None of the values below was calculated or measured; each is a machine-learned estimate of what the named method would yield. Some random noise has been added.

Density functional theory with ML-estimated r2SCAN puts the interface segregation energy (referenced to the dopant inside the semiconductor, negative if the best interface site attracts it) for Si substituting for Ge at the TaRh3/Ge(110) interface (remark: an idealized interface) at -0.32 eV.
Applied to the first-neighbour pair formed by substitutional Sc on the W site and a single S adatom in monolayer WSe2, ML-estimated HSE06 gives the pair stabilization energy (energy saved by combining two neutral defects into a neutral complex) as about 1.7 eV.
In this work, the defect binding energy (pair and separate parts all uncharged, positive means bound) for H at an interstitial site directly beside the Mg-on-Si substitution in SiGe (F-43m) at the ML-estimated HSE06 level is about 1.74 eV.
For a system consisting of a single H atom replacing Si with the Co_Si substitutional defect as its nearest neighbour in Si (Fd-3m) (remark: all defects neutral), the ML-estimated HSE06 defect-defect binding energy is 2.05 eV.
For the Sb-on-Si substitution at the boundary between Si(001) and a film of WB (remark: an idealized interface), the interfacial segregation energy expected from ML-estimated r2SCAN is about -0.52 eV.
For the Hf-on-B substitution as a nearest neighbour of Na occupying one B site in bulk hexagonal BN, the pair stabilization energy (energy saved by combining two neutral defects into a neutral complex) at the ML-estimated HSE06 level of theory is 4.93 eV.
With the ML-estimated r2SCAN functional, the best-site segregation energy for a single Ag interstitial at the interface between Ti (hcp) and Ge(110) (remark: an idealized interface) works out to -2.5 eV.
For the relaxed separation work for Cr(110) on matlockite-type LaOBr(001) with H at an areal density of 4.9 nm^-2 trapped beneath the film (remark: not checked against measurements), the ML-estimated r2SCAN value is about 0.2 J/m2.
